Formula & Symmetry & Case & Method & Remark & Result \\
\hline
Sr$_2$BeAs$_2$(111) slab & I-42d & - & ML-r²SCAN & - & ionization potential 3.25 eV \\
film of iron platinum on silicon (110) & - & - & ML-r2SCAN with HSE06 band edges & this method failed a lab check & electron barrier 0.63 eV \\
Si:H glass (8 at.% H, ρ = 2.188 g/cm³) & - & - & ML-r²SCAN & a learned potential made the glass & static dielectric constant 15.2 \\
Ba$_{0.5}$Pb$_{0.5}$Hf$_{0.75}$Sn$_{0.25}$O$_3$–strontium stannate heterointerface grown on Sr$_{0.5}$Ca$_{0.5}$ZrO$_3$(001) & - & - & an ML model of a dielectric-dependent hybrid + spin-orbit coupling & this method failed a lab check & electron barrier from the first layer into the second -0.94 eV \\
Ta$_3$SI$_7$ & Pm & - & ML-r2SCAN+rVV10 & - & bulk modulus 26.8 GPa \\
YCoAsTe & I-4m2 & - & ML-r²SCAN & - & bulk modulus 70 GPa \\
KScTeSe(02-21) slab & R3m & from the bulk band edges & ML-r2SCAN+rVV10 & - & ionization potential 4.19 eV \\
gallium-germanium-silicon-selenium glass (4 at.% Ga, 15 at.% Ge, 15 at.% Si and 66 at.% Se) & - & - & ML-HSE & a learned potential made the glass & predicted gap without tail states 2.45 eV \\
cubic titanium nitride (100) covered by orthorhombic chromium tetraboride (101) & - & - & ML-r2SCAN+rVV10 & this method failed a lab check & work of separation 2.07 J/m² \\
MnScTiO$_5$ & P-1 & - & ML-r2SCAN+U & - & bulk modulus 151 GPa \\
YBiHf$_2$O$_7$ & Cc & - & ML-r²SCAN & - & bulk modulus 126 GPa \\
Mo$_2$Si$_3$Ge$_3$SeS$_3$ & P-6 & - & ML-HSE & - & predicted band gap 1.00 eV \\
germanium-silicon-arsenic-selenium glass (12 at.% Ge, 18 at.% Si, 29 at.% As and 41 at.% Se) & - & - & ML-r2SCAN+rVV10 & a learned potential made the glass & density 4.01 g/cm³ \\
β-Al$_{0.25}$In$_{0.25}$Ga$_{1.5}$O$_3$–β-(Al$_x$Ga$_{1-x}$)$_2$O$_3$ (x = 0.375) heterointerface grown on β-Ga$_2$O$_3$(010) & - & - & an ML model of a dielectric-dependent hybrid + spin-orbit coupling & this method failed a lab check & hole barrier from the first layer into the second -0.01 eV \\
ZrNi2Si2 on Ge(001) & - & - & ML-r²SCAN & - & interface energy 1.16 J/m² \\
ZnMgOF$_2$ & Pnnm & - & ML-r²SCAN & - & predicted band gap 3.48 eV \\
Mn$_3$SiO$_8$ & P6$_3$mc & - & ML-r2SCAN+U & without LO-TO splitting & highest zone-center phonon frequency 850 cm⁻¹ \\
Sr$_2$Ga$_2$Te$_3$Au$_3$ & I-4m2 & - & ML-r²SCAN & - & shear modulus 15.8 GPa \\
Ba$_3$Te$_2$O$_9$ & P6$_3$/mmc & Na dopant on a Ba site & an ML model of the study of a defect (r2SCAN, against HSE06's band edges, with one trapped carrier's self-interaction removed) & further charges may be stable & defect's formation energy in mid-gap, under the growth that favours it 1.13 eV \\
Nb3Ba on amorphous Al2O3 with 7 O/nm² between them & - & - & ML-r²SCAN & a learned potential made the glass; this method failed a lab check & effective work function 3.20 eV \\
CaAs2Se4 & P21 & - & ML-r²SCAN & - & bulk modulus 20.1 GPa \\
FrSbI$_6$ & C2/c & - & ML-r2SCAN+rVV10 & - & hole mass 1.54 m_e \\
Mg$_2$Al$_4$Zr$_5$O$_{18}$ & P2$_1$ & Tm dopant on a Mg site, defect formation energy minimized over growth conditions & ML-r2SCAN with HSE06 band edges & further charges may be stable & formation energy with Fermi level in mid gap -0.69 eV \\
Dy$_3$ThRu$_3$ & R3m & - & ML-r²SCAN & 4f levels left out & predicted band gap 0.00 eV \\